Estimated by a model fitted to DFT

Crystal & Theory & Remark & Result \\
\hline
NiB(010)/La$_{10}$Si$_8$O$_3$(10$\bar{1}$0) & surrogate r2SCAN+rVV10 & - & work of interfacial separation 2.2 J/m² \\
film of La(111) on VSi-terminated V$_3$Si(001) (A15 type) & surrogate r2SCAN+rVV10 & this method has passed no lab check, and failed one on pairs that react & work of separation (WoS) 3 J/m² \\
Sb$_2$Te$_3$(0001)/hexagonal MoTe$_2$(0001) & surrogate r2SCAN+rVV10 & - & work of interfacial separation 0.3 J/m² \\
V$_3$S(110)/AlP(110) & surrogate r2SCAN+rVV10 & this method failed a lab check: work of separation & work of interfacial separation 1.7 J/m² \\
ZrRu(110)/GdGaO$_3$(100) & surrogate r2SCAN+rVV10 & this method failed a lab check: work of separation & work of interfacial separation 2.4 J/m² \\
Nb$_3$Ge(100)/PbTi$_3$O$_7$(100) & surrogate r2SCAN+rVV10 & this method failed a lab check: work of separation & work of interfacial separation 2.1 J/m² \\
Fm-3m Rh2P(111) on P42/mnm MnF2(110) & surrogate r2SCAN+rVV10 & this method failed a lab check: work of separation & work of interfacial separation 0.6 J/m² \\
CuAl$_2$(110)/Pd$_2$Si(11$\bar{2}$1) & surrogate r2SCAN+rVV10 & - & work of interfacial separation 2.6 J/m² \\